## BaLaInSiO₆(110) surface (space group F4̄3m), from the bulk band edges
ML-DFT-r2SCAN results
ionization energy: 6.1 eV

## RbRa₇SiHCl₁₄(011̄2) surface (space group R3̄c), from the bulk band edges
ML-DFT-HSE06 results
ionization energy: 4.1 eV